| formula | symmetry | method | result |
|---|---|---|---|
| Ba5 Pa4 S12 Se6 | #140 | ML-r²SCAN+rVV10 | longitudinal sound velocity 3.94 km/s |
| Al5 La1 Si2 | #71 | ML-r2SCAN | bulk resistivity times mean free path along the axis where the product is largest 14.3 ×10⁻¹⁶ Ω m² |
| Y2Ga2Al | C2/m | ML-r2SCAN | Debye temperature 368 K |
| Ca3 Cd21 Se26 Te1 | #14 | ML-r²SCAN and r²SCAN+rVV10 | birefringence Δn 0.066 |
| Ge1 In1 Na1 Se4 | #1 | ML-HSE06 | sub-bandgap reflectance 0.157 |
| Cu2Ir3AuAs4 | P-4m2 | ML-r2SCAN | solar absorptance of an opaque sample 44.5 % |
| La5 Mn1 Pb3 | #193 | ML-r2SCAN | interband part of Im ε(ω) at a photon energy of 0.75 eV 31.1 |
| CoInMnSe3 | Cmcm | ML-r2SCAN | largest local spin moment inside an integration sphere 3.99 μB |
| Rh12 Sn2 Ta7 | #147 | ML-r2SCAN | maximum plasma frequency 2.60 eV |
| Co5 Hf1 Zn4 | #123 | ML-r2SCAN | vm 2.99 km/s |
| BaCaHf2Sn2Rh5 | Fmmm | ML-r2SCAN | interband part of Im ε(ω) at a photon energy of 2 eV 15.0 |
| As2 Cu1 K2 Mg1 O11 Y2 | #113 | ML-r²SCAN and HSE06 | piezoelectric coefficient d33 maximized over crystal orientation 2.7 pC/N |